Rough figures, taken from calculations and perturbed at random

Within approximate HSE06, F in place of one C atom paired with a C vacancy in 4H-SiC [P63mc] is found to have a binding energy, neutral complex from neutral partners of 2.09 eV. A nearest-neighbor pair of a Mn_Ga substitution and an Al_Ga substitution in wurtzite GaN was studied in approximate HSE06, where its binding energy (positive if they attract) (between neutral defects) equals 0.39 eV. Within approximate HSE06, the nearest-neighbour pair of the C_O substitutional defect and the Sr-on-Hf substitution in monoclinic HfO2 [P21/c] is found to have a reaction energy gain for C_O(-1) + Sr_Hf(-2) → C_O–Sr_Hf(-3) of -0.64 eV. The Mg_Ga-Zn_Ga complex in zinc-blende GaAs [F-43m] was studied in approximate HSE06, where its binding energy (positive if they attract) (Fermi level at the conduction band's bottom) equals -0.43 eV.